Estimates from a network trained on simulations for possibly hypothetical materials (not first-principles results):

Calculations on NaRhSnO₄ (Imma, #74) with ML-DFT (r2SCAN) yield an average lattice thermal conductivity κ_L at 300 K without isotope scattering (Boltzmann transport equation, r2SCAN) of 17 W m-1 K-1.
With ML-r2SCAN+rVV10, we obtain for Mg₂ZnP (I4₁22, #98) an average lattice thermal conductivity κ_L at 300 K without isotope scattering (Boltzmann transport equation, r2SCAN) of 4 W m-1 K-1.
With ML-r2SCAN+rVV10, we obtain for CN (R-3m, #166) (temperature: 300) an average lattice thermal conductivity κ_L at 300 K without isotope scattering (Boltzmann transport equation, r2SCAN) of 242 W m-1 K-1.
With ML-r2SCAN+rVV10, we obtain for NaAlTe₂ (Pna2₁, #33) (300 K) a κ_L (isotopically pure) of 1.1 W m-1 K-1.
With ML-DFT (r2SCAN), we obtain for Sr₂CaMoO₆ (I4/m, #87) an average lattice thermal conductivity κ_L at 300 K without isotope scattering (Boltzmann transport equation, r2SCAN) of 1.7 W m-1 K-1.
Calculations on SrSb (P2₁/c, #14) with ML-DFT (r2SCAN) yield an average lattice thermal conductivity κ_L at 300 K without isotope scattering (Boltzmann transport equation, r2SCAN) of 1.9 W m-1 K-1.
Calculations on C17H15NS (P21/c) with ML-DFT (r2SCAN) yield an average lattice thermal conductivity κ_L at 300 K without isotope scattering (Boltzmann transport equation, r2SCAN) of 1.4 W m-1 K-1.
Calculations on In8W7Se22 (P-6) with ML-DFT (r2SCAN) yield an average lattice thermal conductivity κ_L at 300 K without isotope scattering (Boltzmann transport equation, r2SCAN) of 5 W m-1 K-1.
Calculations on cadmium(II) iodide (P-3m1, #164) with ML-r2SCAN+rVV10 yield an average lattice thermal conductivity κ_L at 300 K without isotope scattering (Boltzmann transport equation, r2SCAN) of 1.1 W m-1 K-1.
With ML-r2SCAN+rVV10, we obtain for HoAgTe₂ (P-42₁m, #113) (300 K) a κ_L (isotopically pure) of 1.2 W m-1 K-1.
With ML-r2SCAN+rVV10, we obtain for Ag₂CdSiO₄ (I-42m, #121) an average lattice thermal conductivity κ_L at 300 K without isotope scattering (Boltzmann transport equation, r2SCAN) of 0.9 W m-1 K-1.
Calculations on CaCu2SiTeSe3 (Cm) with ML-DFT (r2SCAN) yield an average lattice thermal conductivity κ_L at 300 K without isotope scattering (Boltzmann transport equation, r2SCAN) of 1.2 W m-1 K-1.